Mg8NiAu2 (C2/m) by ML-r2SCAN → longitudinal wave velocity 4.3 km s⁻¹
Pd3Ag3Au2 (Pmmm) by ML-r2SCAN → longitudinal wave velocity 3.8 km s⁻¹
ordered PdSn0.25Ge0.75 (Pm) by ML-r2SCAN → longitudinal wave velocity 4.5 km s⁻¹
MnNb2 (P63/mmc) by ML-r2SCAN → longitudinal wave velocity 5.4 km s⁻¹
Y4O (C2/c) by ML-r2SCAN+U → longitudinal wave velocity 4.5 km s⁻¹
NiCuTa2O6F (I-4m2) by ML-r2SCAN → longitudinal wave velocity 5.3 km s⁻¹
YSc2MgRh4 (R-3m) by ML-r2SCAN → longitudinal wave velocity 5.2 km s⁻¹
Ti4Mo3Al (Pmmm) by ML-r2SCAN → longitudinal wave velocity 5.8 km s⁻¹
YMgRh2Al (I-4m2) by ML-r2SCAN → longitudinal wave velocity 4.9 km s⁻¹
LaLu2Fe12Au24 (Ibca) by ML-r2SCAN → longitudinal wave velocity 3.5 km s⁻¹
LaAu4Si2 (Cmmm) by ML-r2SCAN → longitudinal wave velocity 3.7 km s⁻¹
CaNi4GeAsP4 (P-6m2) by ML-r2SCAN → longitudinal wave velocity 6.0 km s⁻¹
Ba4AcLa3Te4 (P21) by ML-r2SCAN+rVV10 → longitudinal wave velocity 3.1 km s⁻¹
Hf4Ta4Al2Si7 (C2/c) by ML-r2SCAN → longitudinal wave velocity 5.6 km s⁻¹
BaN3As3 (Pm-3n) by ML-r2SCAN → longitudinal wave velocity 4.8 km s⁻¹
Zn3SbBa2 (Imm2) by ML-r2SCAN → longitudinal wave velocity 3.3 km s⁻¹
SrCoZn3 (Pm-3m) by ML-r2SCAN → longitudinal wave velocity 4.2 km s⁻¹
FeHgAu2Cl2F9 (C2/c) by ML-r2SCAN+U → longitudinal wave velocity 3.0 km s⁻¹
NbPt4Au3 (I4/mmm) by ML-r2SCAN → longitudinal wave velocity 3.9 km s⁻¹
CaLa3Rh4O12 (Pm) by ML-r2SCAN → longitudinal wave velocity 6.1 km s⁻¹
BaFe30Pt18C4 (P-62m) by ML-r2SCAN → longitudinal wave velocity 4.6 km s⁻¹
Ra4CaO5 (I4/m) by ML-r2SCAN → longitudinal wave velocity 3.9 km s⁻¹
CoPd4Pt4 (I4/mmm) by ML-r2SCAN → longitudinal wave velocity 4.5 km s⁻¹
Ni3Pd (P63/mmc) by ML-r2SCAN → longitudinal wave velocity 5.4 km s⁻¹
YMgInAl (Pmmm) by ML-r2SCAN → longitudinal wave velocity 5.3 km s⁻¹
Ca2PdZn3 (Cm) by ML-r2SCAN → longitudinal wave velocity 4.0 km s⁻¹
Ca4BiHf3 (R-3m) by ML-r2SCAN → longitudinal wave velocity 3.5 km s⁻¹
Co5Zn4In (P4/ncc) by ML-r2SCAN → longitudinal wave velocity 5.0 km s⁻¹
CaTiV(PS4)3 (Cc) by ML-r2SCAN+U → longitudinal wave velocity 4.3 km s⁻¹
Mg2V3Mn (R-3m) by ML-r2SCAN → longitudinal wave velocity 5.8 km s⁻¹
Zn2Hf2SnO7 (Cmcm) by ML-r2SCAN → longitudinal wave velocity 5.2 km s⁻¹
Sr3LaSm4Al9W3 (P3m1) by ML-r2SCAN → longitudinal wave velocity 4.4 km s⁻¹